Estimates, from a fitted model

compound | ML-estimated enthalpy of formation from the elements [eV per atom]
Ir0.15Sn3.85P2.65, -0.17
hexagonal Ag1 F4 Y1 (P-6, hexagonal), -3.3
TlSnHg2, -0.05
Ni1 S3 Se1, -0.25
K3AgTe2, -1.0
Br1 Cl2 In1, -1.3
K2RbCeCl6, -2.4
Ge1 Pd2, -0.55
lanthanum(II) fluoride (LaF2), -3.9
ZrH0.45Cl1.05, -1.5
In1 O3 Yb1, -2.9
As8 Pd9, -0.40
Nb2 O6 Pd1, -2.4
K4Ge, -0.16
tetragonal Ag2 Te2 Tl1 (I4/mmm, tetragonal), -0.15
hexagonal Sn2 Sr1 (P63/mmc, hexagonal), -0.53
Bi2Te1.34Se1.66, -0.23
SrCe2PdS5, -2.0
Ag2 Cr1 S4, -0.35
Ag7SbS6, -0.16
Y2Ga6Co3, -0.53
P2 Ti1, -0.9
Ge1 Ta2, -0.38
O4 Sr2 Zr1, -3.5
Ag3 Ga3 Li4 Te8, -0.57
cubic Pt1 Sb3 (Im-3, cubic), -0.41
Al3 Cl1 Hf2 O14 Te2, -2.7
As1 Li7 Se6, -1.1
Co3 In3 Ir2 S13, -0.57
CsMg2H5, -0.29
Ba4O19Si6Y2, -3.4
Eu3 Ni1 O13 Sb3, -2.4